Neural-network predictions for materials that may not exist.

ML-DFT-r2SCAN gives ScCu₃Ba₂O₆ in P1̄ a modulus of rigidity of 41.6 GPa.
ML-DFT-r2SCAN gives Na2TiO3 in Cmc21 a formation energy from the elements of -2.66 eV atom⁻¹.
ML-DFT-r2SCAN predicts that dinickel boride/AlGaN₂(101̄0) has an interfacial energy of 2.01 J/m^2.
ML-DFT-r2SCAN gives GaYO₃ in P3m1 an optical dielectric constant calculated with r2SCAN of 3.94.
ML-r²SCAN+D4 gives a (210)-oriented surface of LiK₂AsO₄ in F4̄3m an E_vac − E_VBM of 4.68 eV.
ML-r²SCAN+rVV10 predicts that AlN₂O₆F in Pmn2₁ has a K_0 of 27.0 GPa.
ML-r²SCAN+rVV10 gives amorphous Se-Ba-As (35 at.% Ba and 23 at.% As, balance Se) (remark: a learned potential made the glass) an E-modulus of 26.7 GPa.
ML-r²SCAN+rVV10 gives amorphous indium phosphorus germanium oxide (P/(In+P+Ge) = 0.34, Ge/(In+P+Ge) = 0.11) (remark: a learned potential made the glass) an E-modulus of 78 GPa.
ML-DFT-r2SCAN predicts that amorphous HfYON (30 at.% Hf, 9 at.% Y, 36 at.% O and 25 at.% N) (remark: a learned potential made the glass) has a static k value of 23.0.
ML-r²SCAN+rVV10, quasi-harmonic to first order gives SbAs₃Ru₄S₄ in P1̄ an α_V/3 at room temperature (r2SCAN) of 6.9 ppm/°C.
ML-DFT-r2SCAN gives RbKOsF6 in P312 an effective mass of electrons of 36 mₑ.
ML-r²SCAN+rVV10 with HSE06 band edges predicts that a Sr-on-In antisite defect in In₂SrSe₄ in Fddd (remark: further charges may be stable) has a charge-state transition level (0/1−) referenced to the VBM of 0.77 eV.
ML-DFT-r2SCAN gives Ce₃NSe₃ in Pnma an estimated energy gap of 0.18 eV.
ML-RPBE predicts that a (031)-oriented surface of Nb₈Be₉Mn₂₇Y₄ in Pmmm has a CH₃ adsorption energy (RPBE) of -0.04 eV.
ML-r²SCAN+rVV10 gives La₂BaTe₃ in P3̄m1 a modulus of rigidity of 23.2 GPa.
ML-r²SCANh predicts that GaTlO₂ in Ima2 (remark: without LO-TO splitting) has a top zone-centre optical mode of 746 cm⁻¹.